Machine-learning estimates (not simulated directly).

Y2In2S3N2 (Cm)
functional: ML-r²SCAN and r²SCAN+rVV10
total (electronic + ionic) dielectric constant: 14.5

Cs2LiScF6 (Fm-3m)
functional: ML-DFT-r2SCAN
total (electronic + ionic) dielectric constant: 9.0

TiSnS3 (Pnma)
functional: ML-DFT-r2SCAN
total (electronic + ionic) dielectric constant: 69

Li2Al2Te3Se (C2)
functional: ML-r²SCAN and r²SCAN+rVV10
total (electronic + ionic) dielectric constant: 7.6

AcAlN2 (I-42d)
functional: ML-DFT-HSE06
total (electronic + ionic) dielectric constant: 26.6

Fe10Si3Ge3O24 (Cc)
functional: ML-r²SCAN+U and HSE06
total (electronic + ionic) dielectric constant: 11.3

Be2Ge5N8 (P21/m)
functional: ML-r²SCANh
total (electronic + ionic) dielectric constant: 9.0

C8H16Ba2O14 (P-1)
functional: ML-DFT-r2SCAN
total (electronic + ionic) dielectric constant: 5.57

Ba6Re5O15 (R32)
functional: ML-r²SCAN+U and HSE06
total (electronic + ionic) dielectric constant: 16.4

LaTeSbO6 (P312)
functional: ML-PBEsol+U
total (electronic + ionic) dielectric constant: 21.2

YAl3(BO3)3(OH)3 (R3)
functional: ML-DFT-r2SCAN
total (electronic + ionic) dielectric constant: 8.9

Ra4Mg4Sc4GeTe12 (P1)
functional: ML-r²SCAN and r²SCAN+rVV10
total (electronic + ionic) dielectric constant: 17.7

Li2BaMgI6 (P21)
functional: ML-DFT-r2SCAN
total (electronic + ionic) dielectric constant: 10.7

LaPaO4 (C2/m)
functional: ML-DFT-r2SCAN
total (electronic + ionic) dielectric constant: 23.8

Ag2MgSiTe4 (I-42m)
functional: ML-DFT-r2SCAN
total (electronic + ionic) dielectric constant: 10.0

CdGa4As4Se (R3m)
functional: ML-DFT-r2SCAN
total (electronic + ionic) dielectric constant: 13.5